Machine-learning estimates, not calculations

We ran ML-predicted HSE06 on a Si_Zn substitution paired with a H interstitial in zinc-blende ZnS (remark: shallow levels aren't counted) and found that its transition level above valence band (+3/+1) is 0.91 eV.
We ran surrogate HSE06 on Hf at a La site paired with Mo replacing a La atom in hexagonal La2O3 (remark: shallow levels aren't counted) and found that its +1/0 level, VBM-referenced is 4.21 eV.
When substitutional Ag on the C site as a nearest neighbour of the Zn-on-C substitution in 4H-SiC is calculated with ML-predicted HSE06 (remark: shallow levels aren't counted), the transition level above valence band (+2/+1) is 0.29 eV.
When the first-neighbour pair formed by one Zn atom in an interstitial position and the C_O substitutional defect in wurtzite ZnO is calculated with ML-estimated HSE06 (remark: shallow levels aren't counted), the thermodynamic +1/0 level above the valence band is 2.4 eV.
We ran ML-HSE06 on substitutional P on the Ga site and interstitial N on neighbouring sites in wurtzite GaN (remark: shallow levels aren't counted) and found that its transition level above valence band (+1/-1) is 3.02 eV.
We ran ML-estimated HSE06 on the Cd_Ga-Ti_Ga complex in β-Ga2O3 (remark: shallow levels aren't counted) and found that its thermodynamic +2/+1 level above the valence band is 0.23 eV.
We ran ML-HSE06 on a nearest-neighbor pair of Bi replacing a Si atom and Ag on the Si site in diamond cubic Si (remark: shallow levels aren't counted) and found that its 0/-1 ionization level above the VBM is 0.74 eV.